# Approximate values from a learned model for known or invented materials

Rh2Ca5O8 in I4/mmm, No. 139 by ML-r2SCAN + spin-orbit coupling -> spin-splitting coefficient α_VB 0.0000 eV Å
Au12TiMg3 in P4/mmm, No. 123 by ML-r²SCAN -> small-sphere absorption in water over the 400–700 nm range 19.6 μm²/μm³